formula  space group  theory  result
Y3IrGa3Sn2  P-62m  ML-DFT-r2SCAN  formation energy with spin-orbit coupling -0.79 eV/atom
ordered Sr0.2Ca0.8Au  P4/mmm, No. 123  ML-DFT-r2SCAN  highest plasma frequency 6.09 eV
YIr2Sn  I4/mmm  ML-DFT-r2SCAN  universal anisotropy index 0.30
AlSeS  P-1, No. 2  ML-r2SCAN+rVV10 and r2SCAN  hole polaron mass 1.69 m_e
tetragonal Sr4P2O (001) on zircon-type HfSiO4 (100)  -  ML-r2SCAN+rVV10  shortest distance across 2.43 Å
ordered K2.5Li2.5Tc3Ru2O15  P4/mmm, No. 123  ML-DFT-r2SCAN  lead of parallel spins over the best other order -37 meV per magnetic atom
BiIn3Te6  P-31c, No. 163  ML-r2SCAN+rVV10 shifted to the HSE06 gap  refractive index at 589 nm 4.43
CaLaTe2  P63/mmc  ML-r2SCAN+rVV10  permittivity at 633 nm (ε1) 3.7
Hf2Co3Ir  R-3m, No. 166  ML-DFT-r2SCAN  wavelength (dip in reflectance) 518 nm
BeMgSi2As4  I-4, No. 82  ML-DFT-r2SCAN  electron mass (along c) 0.45 m_e
Sr4RhSbO8  Cmmm, No. 65  ML-DFT-r2SCAN  cohesive energy with spin-orbit coupling 5.10 eV/atom
SrCa3Mn12O16  P4/mmm  ML-r2SCAN+U  lead of parallel spins over the best other order -87 meV per magnetic atom